Within ML-DFT (r2SCAN), GaY4CTe in No. 1 is found to have an estimated band gap of 0.00 eV.